Approximate values from a learned model for known or invented materials.

Compound & Functional & Remark & Work of separation [J/m²] \\
\hline
film of MgGeAs$_{2}$ (110) (I$\bar{4}$2d) on Cu (111) (Fm$\bar{3}$m) & ML-r2SCAN+rVV10 & this method failed a lab check & 1.8 \\
film of NdCuS$_{2}$ (001) (P2$_{1}$/c) on CaI$_{2}$ (0001) (P$\bar{3}$m1) & ML-r2SCAN+rVV10 & this method failed a lab check & 0.2 \\
film of Al (100) (Fm$\bar{3}$m) on BaMg$_{2}$Bi$_{2}$ (0001) (P$\bar{3}$m1) & ML-r2SCAN+rVV10 & this method failed a lab check & 0.9 \\
film of Pb (100) (Fm$\bar{3}$m) on Ar (111) (Fm$\bar{3}$m) & ML-r2SCAN+rVV10 & this method failed a lab check & 0.1 \\